We used a machine-learned model to estimate what the named method would give for every value below; these are not calculations or measurements. Some random noise has been added.

In the case of a vacant site bordered by two S and one P in substitutional positions in germanium (remark: all defects neutral), the total vacancy-dopant binding energy from surrogate DFT-HSE06 is 6.0 eV.
If surrogate DFT-HSE06 is used for the tellurium–hafnium complex (Te(Si)–Hf(i)) in Si, the resulting binding energy (positive if they attract) (between neutral defects) is 1.1 eV.
As for Co at an interstitial site adjacent to As on the Si site (Co_i–As_Si) in zinc-blende Si0.5Ge0.5 (modeled as an ordered alloy), the pair binding energy (neutral defects, energy released on pairing) with surrogate DFT-HSE06 comes out at about 0.6 eV.
Q: What is the surrogate DFT-HSE06 association energy (neutral defects, energy cost of separating the pair) for Au on Ge's site next to interstitial W in diamond-cubic Ge (Fd-3m)? A: about 1.5 eV.
Result for Nb at an interstitial site added to the dopant-decorated vacancy In2V in Ge (germanium), surrogate DFT-HSE06 level, attachment energy (one extra neutral interstitial joining a neutral cluster, positive if bound): 1.7 eV.
We report the surrogate DFT-HSE06 complex binding energy for neutral defects (positive means attraction) for In on Si's site next to interstitial B in zinc-blende SiGe (F-43m, an ordered alloy) as about 0.9 eV.
Surrogate DFT-HSE06 puts the capture energy (drop in energy on adding one neutral interstitial to the neutral cluster) for the complex formed when Al at an interstitial site joins a monovacancy with four Al substituted in its first shell in α-Ge at about 2.6 eV.
With the surrogate DFT-HSE06 functional, the capture energy (drop in energy on adding one neutral interstitial to the neutral cluster) for the Hf_i defect trapped by a complex of one vacancy and three Al on adjoining lattice sites in diamond cubic Si (Fd-3m) works out to about 2.1 eV.
